Neural-network predictions for materials that may not exist (not simulated directly).

rhombohedral Mg₄Sc₂Al₆SiO₂₀ (R3) by ML-DFT (r2SCAN) -> widest gap in the phonon density of states 28 cm-1
orthorhombic ordered Sr₀.₇₅Ca₀.₂₅Se (Cmmm) by ML-r²SCAN+rVV10 -> widest gap in the phonon density of states 0 cm-1
monoclinic CaZnTeSe (Cc) by ML-r²SCAN+rVV10 -> widest gap in the phonon density of states 7 cm-1
Ca11(MoN2)2N6 (P42/mnm) by ML-DFT (r2SCAN) -> widest gap in the phonon density of states 164 cm-1
Cs4(CN)Br3 (P-1) by ML-DFT (r2SCAN) -> widest gap in the phonon density of states 1299 cm-1
tetragonal K₂MnSnTe₄ (I4̄2m) by ML-r²SCAN+rVV10 -> widest gap in the phonon density of states 17 cm-1
orthorhombic Mg₃CaSe₄ (Cmmm) by ML-r²SCAN+rVV10 -> widest gap in the phonon density of states 0 cm-1
SrZn2Y (R-3m) by ML-DFT (r2SCAN) -> widest gap in the phonon density of states 3 cm-1